The room-temperature ML-estimated direct gap of NdAg6Au3Cl18 comes to 0.97 eV.